Formula & Space group & Theory & L* \\
\hline
monoclinic Pd$_{8}$TlTe$_{2}$ & C2/m & ML-r²SCAN & 80.1 \\
InMg5 & Cmmm & ML-r²SCAN & 95.3 \\
cubic MgAg$_{2}$Ga & Fm$\bar{3}$m & ML-r²SCAN & 82.4 \\
tetragonal Rb$_{4}$Ag$_{3}$Br$_{10}$ & I4/mmm & ML-r2SCAN+rVV10 & 34.6 \\